Estimates, from a fitted model

Columns: ML-estimated modulus of rigidity [GPa]; ML-estimated melting point [K]
ErMg6NbIn4Au3: 34.3 1100
Ti2Ta intermetallic: 27.4 1900
SrPO3: 33.1 1600
Tl2Br3Se2: 6.7 520
Cr2AlN: 103 1800
Fe0.7Co3.3 intermetallic: 78 1700
SiMo: 131 2300
Br9K5Sn: 6.0 740
ScTaO4 (scandium tantalate): 87 2300
CsAlC4H12: 6.4 410
TeO1.94S0.06: 20.7 940
CaH4SeO6: 16.9 710
Yb2CuAl2O7 (ytterbium copper aluminum oxide): 81 2100
Ce3Si2 (cerium silicide) (P4/mbm, tetragonal): 30.2 1600
Ti2BTe: 74 2000
Cd2Si: 33.3 850